Estimated by a model fitted to DFT

ML-r²SCAN+rVV10 gives the Co₂FeAl(110)/IrSi(010) interface a work of separation (WoS) of 3.98 J/m^2.
ML-r²SCAN+rVV10 predicts that the LiOH(001)/BeTe(110) interface has a work of separation (WoS) of 0.18 J/m^2.